Learned estimates of DFT results for materials that may not exist:

F-43m ZnTe(110) on Fm-3m RbCl(100), fit 2; ML-r2SCAN+rVV10; interface dipole: 0.9 eV